a-Si$_{0.79}$Zr$_{0.21}$O$_{0.21}$N$_{1.19}$ / ML-r2SCAN with HSE06's shift (remark: a learned potential made the glass; this method failed a lab check) / predicted E_Tauc 3.5 eV
non-crystalline tantalum bismuth titanium lanthanum oxide (Ta₀.₆Bi₀.₂₂Ti₀.₁₃La₀.₀₅O₂.₁₆₅) / ML-r2SCAN with HSE06's shift (remark: a learned potential made the glass; this method failed a lab check) / predicted E_Tauc 4.2 eV
amorphous Ge23As32Te36Se9 / ML-r2SCAN with HSE06's shift (remark: a learned potential made the glass; this method failed a lab check) / predicted E_Tauc 0.7 eV
amorphous Te55La45 oxide / ML-r2SCAN with HSE06's shift (remark: a learned potential made the glass; this method failed a lab check) / predicted E_Tauc 3.8 eV
amorphous Sb28Te58Se14 / ML-r2SCAN with HSE06's shift (remark: a learned potential made the glass; this method failed a lab check) / predicted E_Tauc 0.6 eV
non-crystalline indium tin silicon oxide (In₀.₄₆Sn₀.₂₈Si₀.₂₆O₁.₇₇) / ML-r2SCAN with HSE06's shift (remark: a learned potential made the glass; this method failed a lab check) / predicted E_Tauc 2.8 eV
HfO$_{2}$-SiO$_{2}$-MgO-P$_{2}$O$_{5}$ glass (molar ratio 52.4:25.1:17.8:4.7) / ML-r2SCAN with HSE06's shift (remark: a learned potential made the glass; this method failed a lab check) / predicted E_Tauc 5.9 eV
non-crystalline tungsten titanium oxide (W₀.₆₂Ti₀.₃₈O₂.₆₂) / ML-r2SCAN with HSE06's shift (remark: a learned potential made the glass; this method failed a lab check) / predicted E_Tauc 4.0 eV
amorphous Al61Lu25Mg11La3 oxide / ML-r2SCAN with HSE06's shift (remark: a learned potential made the glass; this method failed a lab check) / predicted E_Tauc 5.6 eV
non-crystalline Te-Mg-Sb (36 at.% Mg and 17 at.% Sb, balance Te) / ML-r2SCAN with HSE06's shift (remark: a learned potential made the glass; this method failed a lab check) / predicted E_Tauc 1.5 eV
non-crystalline Sr₃₈.₂Ca₇.₃In₆.₈O₃₁.₄N₁₆.₂ / ML-r2SCAN with HSE06's shift (remark: a learned potential made the glass; this method failed a lab check) / predicted E_Tauc 2.4 eV
non-crystalline Se-Ta-Te (37 at.% Ta and 17 at.% Te, balance Se) / ML-r2SCAN with HSE06's shift (remark: a learned potential made the glass; this method failed a lab check) / predicted E_Tauc 1.8 eV